crystal & symmetry & case & method & remark & result \\
\hline
rhombohedral SrGeTe$_{2}$ & R$\bar{3}$m & (10$\bar{1}$7) surface & ML-r2SCAN & - & VBM depth below vacuum 4.55 eV \\
orthorhombic Na$_{2}$SiO$_{4}$ & Pnma & (010) surface & ML-r2SCAN+U & - & VBM depth below vacuum 5.08 eV \\
F$\bar{4}$3m BAs(110)/Fddd Ag$_{2}$SeO$_{4}$(001) heterointerface & - & - & ML-r2SCAN+rVV10 with HSE06 band edges & - & VBO (film − the substrate) 1.37 eV \\
tetragonal RuV$_{7}$O & I$\bar{4}$m2 & (001) surface & ML-PBEsol & - & specific surface energy 2.89 J m-2 \\
amorphous Co77Ta23 & - & - & ML-r2SCAN & a learned potential made the glass; the modulus is about 15% above a fully relaxed glass's & Young modulus 171 GPa \\
Al0.3125Ga0.6875As0.4375P0.5625/Al0.75Ga0.25As on Si0.65625Ge0.34375(001) & - & - & ML-HSE06 + SOC & this method failed a lab check & CBO (second layer − the first layer) -0.04 eV \\
La2AlGe3 & Imm2 & - & ML-r2SCAN & - & unscreened plasma frequency 3.89 eV \\
tetragonal ordered CdSe$_{0.8}$S$_{0.2}$ & P4$_{2}$/mnm & - & ML-r2SCAN & - & ε$_{s}$ 10.0 \\
cubic Nb$_{6}$CoAl & Pm$\bar{3}$ & (201) surface & ML-r2SCAN & - & specific surface energy 2.43 J m-2 \\
BiOCl monolayer/AuAl$_{2}$(111) & - & - & ML-r2SCAN+rVV10 with HSE06 band edges & this method failed a lab check & φ$_{Bn}$ -0.37 eV \\
C & P63/mmc & dilute Ni solute & ML-r2SCAN+rVV10 & - & solution energy relative to the elemental solute 5.54 eV \\
orthorhombic ThTaCr$_{2}$MoC$_{3}$ & Pnma & - & ML-r2SCAN & - & predicted E$_{gap}$ 0.00 eV \\
orthorhombic Au$_{5}$GaAl & Imma & - & ML-r2SCAN & - & predicted E$_{gap}$ 0.00 eV \\
monoclinic Al$_{4}$Si$_{3}$O$_{12}$ & C2/m & absolute temperature 300 K & ML-r2SCAN & - & lattice contribution to thermal conductivity in the isotopically pure limit 28.0 W/(m K) \\
junction between In$_{x}$Ga$_{1-x}$As (x = 0.3125) and Al$_{0.875}$Ga$_{0.125}$As$_{0.625}$Sb$_{0.375}$, strained to ZnSe (001) & - & - & ML-HSE06 + SOC & this method failed a lab check & CBO (second layer − the first layer) 0.40 eV \\
Na3Eu6Er4BTe12 & Pmc21 & - & ML-r2SCAN+rVV10 & - & modulus of elasticity in shear 25.2 GPa \\
hexagonal Ca$_{3}$Ni$_{13}$B$_{2}$ & P6/mmm & - & ML-r2SCAN & - & incompressibility 145 GPa \\
orthorhombic CaBSr$_{2}$ & Cmcm & (130) surface & ML-r2SCAN & - & work function φ 2.65 eV \\
Na2ThP2 & P-3m1 & (0001) surface & ML-BEEF-vdW, on RPBE's structures & - & H adsorption energy (BEEF-vdW) 0.77 eV \\
NaCaH3 & Pm-3m & - & ML-r2SCAN & - & high-frequency dielectric constant ε$_{∞}$ (r2SCAN) 3.15 \\
Co2FeO4 & I41/amd & (110) surface, from the bulk band edges & ML-r2SCAN+U & - & VBM depth below vacuum 5.31 eV \\
amorphous (Ti$_{0.66}$Sn$_{0.34}$)O$_{2}$ & - & - & ML-r2SCAN & a learned potential made the glass & ε(0) 22.8 \\
In0.375Ga0.625As/In0.125Al0.875As on InP(001) & - & - & ML-HSE06 + SOC & this method failed a lab check & CBO (second layer − the first layer) 0.70 eV \\
trigonal Bi$_{2}$Ni$_{6}$O$_{9}$ & P$\bar{3}$ & - & ML-r2SCAN & - & high-frequency dielectric constant ε$_{∞}$ (r2SCAN) 5.70 \\